Estimates, from a fitted model

For each compound: ML-estimated band gap [eV]; ML-estimated room-temperature thermal conductivity [W/(m K)]; ML-estimated Youngs modulus [GPa]; ML-estimated atomic volume Ω [Å³]; ML-estimated Debye θ [K]
NaSr0.4Cd1.6GaSe4: 2.32 0.76 41.2 26.6 190
Pt0.1Rh0.9P2: 0.80 19 265 14.96 540
Na4NiB6O12: 3.43 3.2 73 10.97 510
Ta2Ir2O9: 1.52 10 239 11.33 410
Ga0.95Hg0.1Sb0.9Te0.05: 0.62 4.2 73 28.4 240
Sr7Zn3Cd2P8: 1.60 1.9 84 24.7 310
PbTe0.95S0.05: 0.31 1.8 60 33.0 170
MnSn0.3Ge0.7N2: 2.13 9 176 12.45 490
Rb3AgSb4Se8: 1.34 0.46 27.5 31.1 150
CdSe3SO3: 3.02 1.2 32.5 19.86 200
Bi1.98S0.02GdO4Cl: 2.37 1.8 92 16.78 280
Hg3Cl14Pd2Se6: 2.04 0.77 18.8 26.7 140
NdSrCrO4: 3.05 2.9 207 13.01 490
Li5IO6: 4.16 2.7 122 9.08 560
HgAl1.94Ga0.06S4: 3.22 1.3 58 22.3 270
KAs0.95Cr0.05Se2: 1.51 0.9 21.5 30.1 160
La2CdSe4 (space group I-43d): 1.93 1.2 63 27.4 210
Bi25BO39: 3.04 1.0 72 16.05 230
Fe0.98Pb0.02AsSe: 0.26 7.7 237 16.01 470
Mo0.92Sn0.08P2NCl12: 2.21 1.1 12.5 26.8 160
Al0.9In0.1N: 4.96 19 286 10.90 820
Mg0.95Co0.05S: 3.86 4.3 123 17.66 520
Rb2Nd2Sb2S9: 2.13 0.9 36.7 27.3 210
Ho2NiO4 (space group I4/mmm): 3.24 3.2 196 11.87 380
InAs2S4Br: 2.09 0.9 32.4 24.5 200
CsGaAs2O7: 4.67 2.3 84 15.18 350
Rb4LaTlHg6Se10: 1.52 0.31 30.5 30.7 140
Sr3ScC4IN8: 3.69 1.9 67 16.45 330
EuV2SeS8 (space group I41/amd): 1.09 1.6 38.3 22.5 230
Cu0.99Pd0.01Re2O8: 2.41 2.5 37.0 16.16 220
CsYGeS4: 3.26 1.1 35.2 27.4 210
SrSe2SO6 (space group P21/c): 4.19 1.2 38.5 16.03 250